To the reader: each result here is what a machine-learned model estimates the named functional would give, not a calculation or measurement. Some random noise has been added.

Next is a platinum–vacancy defect pair (PtB–VB) in cubic BAs (#216), where ML-HSE06 puts the association energy (positive means attraction) for neutral pair from neutral constituents at 3.7 eV.
In the case of a complex of interstitial carbon and interstitial gold in ZnSe, the binding energy (positive if they attract) (between neutral defects) from ML-HSE06 is 1.5 eV.
For reference, the ML-HSE06 binding energy (positive if they attract) (between neutral defects) for Cr at an interstitial site adjacent to a substitutional Y impurity at the In site in indium phosphide is about 0.7 eV.
The E_bind for neutral defects (energy released on pairing) that ML-HSE06 assigns to Ba on Si's site next to Pd on Si's site in beta-Si3N4 (P63/m) is about 0.9 eV.
Applied to a vacancy of O next to B on Ti's site in anatase TiO2 (I41/amd), ML-HSE06 gives the binding energy of the complex (neutral defects, positive if bound) as about 3.0 eV.
The ML-HSE06 result for the binding energy E_b (neutral defects, positive = bound) of the C–N complex (C_i–N_i) in bromellite (beryllium oxide) is 3.8 eV.
ML-HSE06 | P replacing O complexed with B at an interstitial site (P(O)–B(i)) in rhombohedral perovskite lanthanum aluminium oxide | binding energy of the complex (positive if bound) for neutral pair from neutral constituents | 5.2 eV
Within ML-HSE06, the binding energy (positive if they attract) (between neutral defects) for the Mo-Be pair (Mo_{i}–Be_{B}) in cubic boron nitride (BN) (F-43m) comes to 4.87 eV.
The ML-HSE06 result for the binding energy (cost of moving the two defects far apart, all species neutral) of substitutional H on the Mo site in the first coordination shell of the H adatom in single-layer MoTe₂ is 1.7 eV.
Next is the Sn$_{\mathrm{Y}}$–Sc$_{\mathrm{i}}$ pair in C-type Y$_2$O$_3$, where ML-HSE06 puts the binding energy (neutral defects, energy cost of separating the pair) at 2.0 eV.
With exchange and correlation described by ML-HSE06, the association energy for neutral pair from neutral constituents (energy cost of separating the pair) for Si on O's site next to interstitial O in hexagonal La2O3 (P-3m1) is 3.42 eV.
ML-HSE06 puts the complex binding energy for neutral defects (positive = bound) for Te on O's site next to interstitial Pd in Cu2O (Pn-3m) at about 0.8 eV.
For a pair made of a substitutional Ca impurity at the In site and a substitutional Li impurity at the In site in InP, we find the ML-HSE06 complex binding energy (neutral defects, > 0 is attractive) to be about 0.9 eV.
Note that the ML-HSE06 binding energy (positive if they attract) (between neutral defects) for Co on Y's site next to S on O's site in cubic Y2O3 (Ia-3) is 1.5 eV.
With ML-HSE06, the neutral binding energy (referenced to the two isolated neutral defects, positive if pairing is favoured) for the nearest-neighbour pair of a vacancy on the Se sublattice and one Pd atom in place of a host Mo atom in single-layer MoSe₂ is 2.3 eV.
Estimated E_bind (> 0 is attractive) for neutral defects for the Ag interstitial complexed with the vanadium interstitial in wurtzite ZnO (P63mc) (ML-HSE06): about 1.41 eV.
Entry for F_i-Ca_Ga in beta-Ga2O3 (C2/m, no. 12): ML-HSE06 binding energy (positive if they attract) (between neutral defects) = 0.9 eV.
For a Ta interstitial complexed with an O-site vacancy in α-tin monoxide (No. 129), the binding energy (isolated defects minus complex) for neutral defects at the ML-HSE06 level of theory is 0.05 eV.
